Cs8Sc3Sn9Se18S2 in #2 by ML-r2SCAN+rVV10 -> valence-band hole effective mass 4 m_e
barium uranium sulfide (Ba3US6) in #164 by ML-r2SCAN+rVV10 -> valence-band hole effective mass 1.5 m_e
InFPuO6 in #163 by ML-r²SCAN -> valence-band hole effective mass 7 m_e
Na2TeCl6 in #148 by ML-r2SCAN+rVV10 -> valence-band hole effective mass 5 m_e
Ba3Po2MoO9 in #12 by ML-r2SCAN+U -> valence-band hole effective mass 1.0 m_e
K2Al2As2O in #1 by ML-r²SCAN -> valence-band hole effective mass 1.0 m_e
Gd3AsO7 in #62 by ML-r²SCAN -> valence-band hole effective mass 2.6 m_e
silver scandium telluride (AgScTe2) in #12 by ML-r2SCAN+rVV10 -> valence-band hole effective mass 0.31 m_e
Fe3Te12Mo4Se2 in #15 by ML-r²SCAN -> valence-band hole effective mass 1.9 m_e
Zr(SO4)(TeO3) in #14 by ML-r²SCAN -> valence-band hole effective mass 6 m_e
silver terbium bromide (Ag3Tb2Br9) in #167 by ML-r2SCAN+rVV10 -> valence-band hole effective mass 2.0 m_e
LiNbO3 in Cmc21 by ML-r2SCAN+rVV10 -> valence-band hole effective mass 2.9 m_e
S24H22O4 in P-1 by ML-r2SCAN+rVV10 -> valence-band hole effective mass 8 m_e
Hg3Cd4Te6I2 in #156 by ML-r2SCAN+rVV10 -> valence-band hole effective mass 0.6 m_e
YIrO4 in Cmc21 by ML-r²SCAN -> valence-band hole effective mass 4 m_e
copper platinum fluoride (CuPtF5) in #15 by ML-r²SCAN -> valence-band hole effective mass 2.7 m_e
cesium lanthanum zinc selenide (CsLaZnSe3) in #63 by ML-r2SCAN+rVV10 -> valence-band hole effective mass 1.2 m_e
Rb4Sm3LuGe4O16 in #19 by ML-r2SCAN+rVV10 -> valence-band hole effective mass 15 m_e
Lu2PoS2 in #71 by ML-r2SCAN+rVV10 -> valence-band hole effective mass 0.4 m_e
actinium zinc copper oxide (Ac12Zn11Cu3O32) in #166 by ML-r2SCAN, without spin-orbit coupling, averaged at 300 K, over all directions -> direction-averaged hole mass 3.2 m_e
C12H20N2OSi in P21 by ML-r2SCAN+rVV10 -> valence-band hole effective mass 10 m_e
Ba(NH3)2Br2 in R-3m by ML-r2SCAN+rVV10 -> valence-band hole effective mass 1.9 m_e
Sr3Ge2TeO9 in #12 by ML-r2SCAN+U -> valence-band hole effective mass 1.1 m_e
Na3(CO3)Cl in #167 by ML-r²SCAN -> valence-band hole effective mass 9 m_e